Read every value below as a machine-learned estimate of what the stated method would give, not as a calculation or measurement. Some random noise has been added.

According to estimated r2SCAN, the relaxed film-substrate work of separation for a layer of Ni(111) on a substrate of cubic perovskite-structured KTaO3(110) with 1.1e15 sulfur atoms per square centimetre sandwiched between them (remark: not checked against measurements) equals 0.0 J/m2.
Modelling the Sn(100)/B-type pentoxide-structured Ta2O5(100) interface after the addition of boron at 13.1 atoms per nm² (remark: not checked against measurements) with estimated r2SCAN, one finds that the relaxed work of separation (impurity left on the energetically preferred surface) is about 0.4 J/m2.
Note on an overlayer of Pt(111) on rutile-structured IrO2(110) with 0.83 ML of carbon at the buried interface (remark: not checked against measurements): film-substrate work of separation (including relaxation, with the impurity remaining on the surface where it is more stable) with estimated r2SCAN is about 1.84 J/m2.
Our estimated r2SCAN+rVV10 estimate of the separation energy per unit area (after relaxation, impurity kept on the side that minimizes the energy) for V-terminated aluminium diboride-structured VB2(0001) coated with Ir(111), with sulfur at a coverage of 2/3 ML at the boundary (remark: this method has passed no lab check, and failed one on pairs that react) is 1.3 J/m2.
